{"compound": "Nb₂NiGa₂", "space_group": "C2/m, #12", "method": "ML-r²SCAN", "ΔEf [eV atom⁻¹]": -0.38}
{"compound": "Hf3Mn2Ga6", "space_group": "Pmmn", "method": "ML-r²SCAN", "ΔEf [eV atom⁻¹]": -0.44}